Within ML-r2SCAN meta-GGA, amorphous Bi90Ta10 oxide (remark: a learned potential made the glass) is found to have a static dielectric constant of 27.2.

Fe₄Ni₅Zn in Pmmm, #47 was studied in ML-r2SCAN meta-GGA, where its free-carrier plasma frequency equals 6.03 eV.

the aluminium arsenide(213̄0) surface in P6₃mc, #186 was studied in ML-r2SCAN meta-GGA, where its surface formation energy equals 0.78 J/m2.

Within ML-r2SCAN+rVV10 with HSE06 band edges, the tetragonal PdS(110)/cubic BN(100) interface is found to have a valence-band edge of PdS above that of BN of 0.81 eV.

Within ML-r2SCAN+rVV10, R-3m PdCoO2(0001) on P6/mmm YSi2(10-11) (remark: this method failed a lab check) is found to have a work of separation of 5.03 J/m2.

Ag₂CoGeSe₄ in I4̄, #82 was studied in ML-r2SCAN meta-GGA, where its B_0 equals 58 GPa.

Si₂B₃O₇N in R32, #155 was studied in ML-r2SCAN, quasi-harmonic to first order, where its average linear CTE at 300 K (r2SCAN) equals 5.0 ppm/K.

C21H15NS2 in P-1 was studied in ML-r2SCAN+rVV10, where its estimated E_g equals 2.15 eV.

MgTi4V6CuO26 in R-3 was studied in ML-r2SCAN+U and HSE06, where its high-frequency dielectric constant equals 5.34.

K₂(ClO₄)Cl in R3̄, #148 was studied in ML-HSE06 hybrid DFT, where its estimated E_g equals 5.20 eV.

Within ML-r2SCAN+rVV10, ScGeSe in P4/nmm, #129 is found to have a heat of formation of -1.21 eV/atom.

the cubic Li₂S(110)/orthorhombic MgGeN₂(100) interface was studied in ML-r2SCAN+rVV10 with HSE06 band edges, where its valence-band edge of Li₂S above that of MgGeN₂ equals -0.02 eV.